Estimated by a model fitted to DFT

Q: What does surrogate r2SCAN+rVV10 give for RuAl(100) on a LuRh2(110) substrate?
A: The separation work is 4.47 J/m^2.

Q: What does surrogate r2SCAN+rVV10 give for ScSi(111) on an InVO4(010) substrate (remark: this method failed a lab check: work of separation)?
A: The separation work is 1.76 J/m^2.